Output of a DFT surrogate for possibly hypothetical materials

[ML-r2SCAN] Ni4MgGe in Pmc21: reflectivity at 650 nm = 62.9 %
[ML-r2SCAN] Sc6Ru5Pt in Immm: reflectivity at 650 nm = 42.7 %
[ML-r²SCAN+rVV10] Mg2CaBi in P4/mmm, tetragonal: reflectivity at 650 nm = 49.4 %
[ML-r²SCAN+rVV10] Ca3Ag4Bi4 in Immm, orthorhombic: reflectivity at 650 nm = 45.7 %